Machine-learning estimates, not calculations

CdCN2(01-12) (R-3m)/CaCN2(01-12) (R-3m) | ML-estimated r2SCAN+rVV10 | work of separation 1.16 J/m²
Au(111) deposited on Mo2B(101) | ML-estimated r2SCAN+rVV10 (remark: this method has passed no lab check, and failed one on pairs that react) | work of separation 3.2 J/m²
Pt2Si(112) (I4/mmm)/PbTiO3(110) (Pm-3m) | ML-estimated r2SCAN+rVV10 (remark: this method failed a lab check: work of separation) | work of separation 1.54 J/m²
Lu(10-10) (P63/mmc)/TiSi(110) (Pnma) | ML-estimated r2SCAN+rVV10 | work of separation 2.93 J/m²
SrPd5(10-10) (P6/mmm)/KErTe2(10-11) (R-3m) | ML-estimated r2SCAN+rVV10 (remark: this method failed a lab check: work of separation) | work of separation 1.47 J/m²
NbRuSb(110) (F-43m)/Ca2Ge(011) (Pnma) | ML-estimated r2SCAN+rVV10 | work of separation 1.75 J/m²
ThIr5(11-21) (P6/mmm)/InF3(0001) (R-3c) | ML-estimated r2SCAN+rVV10 (remark: this method failed a lab check: work of separation) | work of separation 1.68 J/m²
MoC(11-20) (P-6m2)/TaTe2(20-1) (C2/m) | ML-estimated r2SCAN+rVV10 | work of separation 1.17 J/m²
I4/mmm ZrH2(101) on Immm K2PtS2(011) | ML-estimated r2SCAN+rVV10 (remark: this method failed a lab check: work of separation) | work of separation 0.61 J/m²
VB2(10-12) (P6/mmm)/NdSF(001) (P4/nmm) | ML-estimated r2SCAN+rVV10 (remark: this method failed a lab check: work of separation) | work of separation 1.81 J/m²
Sr(0001) (P63/mmc)/PdGe(101) (Pnma) | ML-estimated r2SCAN+rVV10 | work of separation 2.21 J/m²
MnPt(101) (P4/mmm)/InN(11-20) (P63mc) | ML-estimated r2SCAN+rVV10 (remark: this method failed a lab check: work of separation) | work of separation 2.04 J/m²
MgPd(110) (Pm-3m)/ScSi(111) (Cmcm) | ML-estimated r2SCAN+rVV10 | work of separation 2.31 J/m²
Y2BiO2(101) (I4/mmm)/LuPd(110) (Pm-3m) | ML-estimated r2SCAN+rVV10 | work of separation 1.9 J/m²
CsF(100) (Fm-3m)/CdS(10-10) (P63mc) | ML-estimated r2SCAN+rVV10 | work of separation 0.46 J/m²
Pm-3m TiRe(100) on P4/mmm FePt(101) | ML-estimated r2SCAN+rVV10 | work of separation 4.37 J/m²
SrMg2Sb2(0001) (P-3m1)/CuAlS2(101) (I-42d) | ML-estimated r2SCAN+rVV10 | work of separation 0.65 J/m²
V2GaC(0001) (P63/mmc)/Pt2Ge(11-21) (P-62m) | ML-estimated r2SCAN+rVV10 | work of separation 4.89 J/m²
CuAu(110) (P4/mmm)/Ni3Se2(10-11) (R32) | ML-estimated r2SCAN+rVV10 | work of separation 1.61 J/m²
IrSi(011) (Pnma)/MoP(10-11) (P-6m2) | ML-estimated r2SCAN+rVV10 | work of separation 3.15 J/m²
Ni3Si(110) (Pm-3m)/AgCuS(010) (Cmcm) | ML-estimated r2SCAN+rVV10 (remark: this method failed a lab check: work of separation) | work of separation 2.67 J/m²
Re(0001) (P63/mmc)/AgCoO2(0001) (P63/mmc) | ML-estimated r2SCAN+rVV10 (remark: this method failed a lab check: work of separation) | work of separation 2.68 J/m²
Sn(110) (I41/amd)/BaTe2(101) (I4/mcm) | ML-estimated r2SCAN+rVV10 (remark: this method failed a lab check: work of separation) | work of separation 0.79 J/m²
CaZrO3(001) (Pnma)/CoCr2O4(100) (Fd-3m) | ML-estimated r2SCAN+rVV10 | work of separation 2.24 J/m²
Fm-3m SnTe(100) on Pmmm KAuO2(011) | ML-estimated r2SCAN+rVV10 | work of separation 0.45 J/m²
CuAu(101) deposited on Mo2C(110) | ML-estimated r2SCAN+rVV10 (remark: this method has passed no lab check, and failed one on pairs that react) | work of separation 3.22 J/m²
TiIr3(100) (Pm-3m)/AuI(001) (P42/ncm) | ML-estimated r2SCAN+rVV10 (remark: this method failed a lab check: work of separation) | work of separation 1.34 J/m²
P4/mmm FePd(101) on P63/mmc SrAgP(10-12) | ML-estimated r2SCAN+rVV10 (remark: this method failed a lab check: work of separation) | work of separation 2.05 J/m²
K(110) (Im-3m)/LaSeF(10-12) (P63/mmc) | ML-estimated r2SCAN+rVV10 (remark: this method failed a lab check: work of separation) | work of separation 0.8 J/m²
I4/mcm Zr2Si(211) on P63/mmc BaNiO3(11-20) | ML-estimated r2SCAN+rVV10 (remark: this method failed a lab check: work of separation) | work of separation 4.37 J/m²
I4/mmm MoSi2(001) on R-3m CdCl2(0001) | ML-estimated r2SCAN+rVV10 (remark: this method failed a lab check: work of separation) | work of separation 0.33 J/m²
Ca2Si(100) (Pnma)/HfS3(001) (P21/m) | ML-estimated r2SCAN+rVV10 | work of separation 1.16 J/m²